Calculated results with some random noise added

| formula | system | theory | transition level above valence band (0/-1) [eV] |
|---|---|---|---|
| 4H-SiC | defect pair of interstitial C and O in an interstitial position | approximate HSE06 | 3.04 |